# Output of a DFT surrogate (not calculations)

ML-DFT-r2SCAN run on Tb3CuSiS7 (P63) finished: universal elastic anisotropy (A_U) = 0.29
ML-DFT-r2SCAN run on Ti3Ga7 (C2/m) finished: atomisation energy per atom including spin-orbit effects = 3.74 eV/atom